Output of a DFT surrogate for known or invented materials (not first-principles results):

the ruthenium (0001)/ZrO2-ended barium zirconate (001) interface was studied in ML-r2SCAN+rVV10 (remark: this method failed a lab check), where its work of separation equals 1.43 J/m². Ta2MnAl (Aea2) was studied in ML-r2SCAN meta-GGA, where its bulk modulus equals 168 GPa. amorphous Al56Si30Lu8Hf6 oxide was studied in ML-r2SCAN+rVV10 (remark: a learned potential made the glass), where its density equals 3.83 g/cm³. the largely disordered LuTi/a-HfO₂ interface was studied in ML-r2SCAN meta-GGA (remark: a learned potential made the glass; this method failed a lab check), where its effective work function equals 3.40 eV. Within ML-r2SCAN meta-GGA, V₂Co₂₁B₆ (Fm-3m, #225) is found to have a bulk modulus of 239 GPa. Within ML-r2SCAN+rVV10 with HSE06 band edges, a vacancy on the Se sublattice (V_Se) in Fr₂GeSe₃ (P-1, #2) (remark: further charges may be stable) is found to have a transition level above valence band (+1/0) of 0.65 eV. La4Mg3Al (P4/mmm) was studied in ML-r2SCAN meta-GGA, where its estimated band gap equals 0.00 eV. A vacancy on the Sn sublattice (V_Sn) in SnSi₇ (P-43m, #215) was studied in ML-r2SCAN with HSE06 band edges (remark: further charges may be stable), where its transition level above valence band (0/-1) equals 0.51 eV. glassy As–Se–S (18 at.% As, 48 at.% Se and 34 at.% S) was studied in ML-r2SCAN with HSE06's shift (remark: a learned potential made the glass; this method failed a lab check), where its estimated Tauc gap equals 1.71 eV. Within ML-r2SCAN+rVV10 with HSE06 band edges, a cubic gold (100)/trigonal Ge₂As₂Te₅ (0001) Schottky contact (remark: this method failed a lab check) is found to have an electron barrier of 0.10 eV. A neutral vacancy on the B sublattice (V_B) in B₂AsP (R3m, #160) (B-rich) was studied in ML-r2SCAN+rVV10, where its formation energy equals 3.33 eV. Within ML-r2SCAN meta-GGA, Mg₂Au₃ (I4/mmm, #139) is found to have a bulk modulus of 102 GPa. Within ML-r2SCAN meta-GGA, Nd₂SnGeC (P4/mmm, #123) is found to have a plasma frequency of 4.60 eV. Within ML-r2SCAN+rVV10, the (010) surface of ZnGe7Te8PtRh7 (P1) is found to have a work function of 4.79 eV. Within ML-r2SCAN meta-GGA, amorphous Hf69Ti31 oxide (remark: a learned potential made the glass) is found to have a static dielectric constant of 21.8. Within ML-r2SCAN+rVV10, CsSbPbKr (I4/m) is found to have a bulk modulus of 17.6 GPa.